Crystal & Space group & Functional & Estimated band gap [eV] \\
\hline
CsRb$_{2}$Ca$_{2}$Cl$_{7}$ & P1 & ML-HSE06 & 6.4 \\
Sb$_{2}$As$_{3}$P$_{3}$O$_{14}$ & C222$_{1}$ & ML-HSE06 & 5.3 \\
PtHf$_{2}$S$_{5}$ & P$\bar{1}$ & ML-HSE06+D3 & 1.1 \\
CaAl$_{2}$SiN$_{4}$ & Pna2$_{1}$ & ML-HSE06 & 4.9 \\